Thanks — so Ir5Pd2 has an ML-estimated point of fusion of 2101 kelvin, right?
Pd3Si is described by an ML-estimated temperature of fusion of 1472 K.